Machine-learning estimates, not calculations

Calculations on tetragonal Hf2Ge (112) deposited on paraelectric BaAl2O4 (0001) with ML-estimated r2SCAN+rVV10 (remark: this method failed a lab check: work of separation) yield a work of separation W_sep of 2.2 J m-2.

Calculations on monoclinic NdS2 (010) deposited on cubic SrO (100) with ML-estimated r2SCAN+rVV10 yield a work of separation W_sep of 0.73 J m-2.

Calculations on tetragonal FePt (100) deposited on C-type Dy2O3 (110) with ML-estimated r2SCAN+rVV10 (remark: this method failed a lab check: work of separation) yield a work of separation W_sep of 2.13 J m-2.

Calculations on P21/m In6S7(001) on P63/m AcCl3(10-10) with ML-estimated r2SCAN+rVV10 yield a work of separation W_sep of 0.31 J m-2.